Compound & Space group & Method & Predicted band gap Eg [eV] \\
\hline
scheelite-type sodium yttrium double molybdate & I-4, tetragonal & ML-HSE06 hybrid DFT & 4.62 \\
Cs6CoSe3S & P41 & ML-HSE06 hybrid DFT & 2.73 \\